# Approximate values from a learned model for possibly hypothetical materials

Cd₅Se₆ (P3̄, trigonal) / ML-hybrid DFT (HSE06) / estimated bandgap: 1.0 eV
Cu(001) in contact with YPO₄(100) / ML-r2SCAN+rVV10 (remark: this method failed a lab check) / W_sep: 0.8 J/m²
Zr₄Pb₃C₂ (P6₃/mmc, hexagonal) / ML-DFT (r2SCAN) / estimated bandgap: 0.0 eV
CaLa₂Pt (Cmcm, orthorhombic) / ML-DFT (r2SCAN) / Drude plasma frequency: 2.5 eV
crystalline Ti3AlN4 on amorphous HfO2 with 2 O/nm² between them / ML-DFT (r2SCAN) (remark: a learned potential made the glass; this method failed a lab check) / effective work function: 4.2 eV
amorphous Ge₀.₂₈Te₀.₄₈S₀.₂₄ / ML-r2SCAN+rVV10 (remark: a learned potential made the glass) / Young's modulus E: 20 GPa
amorphous Ge₀.₁₄Si₀.₂₂S₀.₆₄ / ML-r2SCAN+D3 (remark: a learned potential made the glass) / estimated E_g excluding tail states: 2.6 eV
cubic Si(110)/tetragonal CuInSe₂(110) stack / ML-r2SCAN+rVV10 with HSE06 band edges / valence band lineup (Si measured from CuInSe₂): 0.4 eV
Fddd RuAl2(111) on R-3m YOF(0001) / ML-r2SCAN+rVV10 (remark: this method failed a lab check) / W_sep: 0.5 J/m²
SrBiO(PO4) (P-1) / ML-DFT (r2SCAN) / estimated bandgap: 4.2 eV
SrSc₂V₂O₉ (Fd3̄m, cubic) / ML-r2SCAN0 / optical dielectric constant: 3.8
rhombohedral CaSnF₆(011̄2)/tetragonal KN₃(001) stack / ML-r2SCAN+rVV10 with HSE06 band edges / valence band lineup (CaSnF₆ measured from KN₃): -4.5 eV
InHg₇Zn₈PSe₈S₇(1 1 2̄) (Cm, monoclinic) / ML-r2SCAN+rVV10 / E_surf: 0.5 J/m²
trigonal La₂O₃(0001)/trigonal SnS₂(0001) stack / ML-r2SCAN+rVV10 with HSE06 band edges / valence band lineup (La₂O₃ measured from SnS₂): 0.9 eV
LaZnPO (P4/nmm, tetragonal), Li replacing Zn / ML-DD-RSH-CAM (remark: further charges may be stable) / acceptor ionization energy (−/0): 0.0 eV
RbAg₈Br(0001) (R3m, rhombohedral) / ML-r2SCAN+rVV10 / E_surf: 0.4 J/m²
Ca₈Ti₁₅SiO₄₀(1 0 1) (Cm, monoclinic) / ML-DFT (r2SCAN) / E_vac − E_VBM: 6.6 eV
amorphous Al₀.₄In₀.₃₆Sn₀.₂₄O₁.₆₂ / ML-r2SCAN+rVV10 (remark: a learned potential made the glass) / Young's modulus E: 127 GPa
Sr7Nb2O12 (P2/c) / ML-r2SCANh / formation energy from the elements: -3.1 eV per atom
AlSb/Ga₀.₈₇₅In₀.₁₂₅Sb heterojunction on Al₀.₁₂₅Ga₀.₈₇₅Sb(110) / ML-HSE06 + SOC (remark: this method failed a lab check) / conduction band lineup (In₀.₁₂₅Ga₀.₈₇₅Sb measured from AlSb): -0.5 eV
ThOTe (P4/nmm), Th migration by the vacancy mechanism, charge: 3, path: the easiest / ML-HSE06 on a learned potential's paths / diffusion barrier: 2.7 eV
CaNpMn₂RhF₁₂ (Fm3̄m, cubic) / ML-DFT (r2SCAN) / formation energy from the elements: -3.2 eV per atom
amorphous Ge₀.₁₉P₀.₂Te₀.₂₈S₀.₃₃ / ML-DFT (r2SCAN) (remark: a learned potential made the glass) / low-frequency dielectric constant: 13
Co (P63/mmc), dilute Ti solute / ML-DFT (r2SCAN) / solution energy relative to the elemental solute: -0.7 eV
Ni₂RuInB (P4/mmm, tetragonal) / ML-DFT (r2SCAN) / formation energy from the elements: -0.2 eV per atom
Ca2GeO4 (C2/m), (310) surface / ML-DFT (r2SCAN) / E_vac − E_VBM: 5.4 eV
Tm3InS6 (Pnnm), S vacancy / ML-hybrid DFT (HSE06) (remark: further charges may be stable; 4f levels left out) / acceptor ionization energy (−/0): 2.0 eV
cubic MgSe₂(100)/tetragonal BiOF(001) stack / ML-r2SCAN+rVV10 with HSE06 band edges / valence band lineup (MgSe₂ measured from BiOF): 2.8 eV
C₁₃H₉BrN₂O₂ (P2₁, monoclinic) / ML-r2SCAN+rVV10 / estimated bandgap: 2.7 eV
Y5Pd9 (R3m), (10-14) surface / ML-DFT (r2SCAN) / E_surf: 1.4 J/m²
LaPd₂Nd₂(1 0 5) (I4/mmm, tetragonal) / ML-DFT (r2SCAN) / work function φ: 2.9 eV
Fm-3m Al(110) on P-3m1 Nd2O3(0001) / ML-r2SCAN+rVV10 with HSE06 band edges (remark: this method failed a lab check; 4f levels left out) / barrier height Φ_Bn: 1.4 eV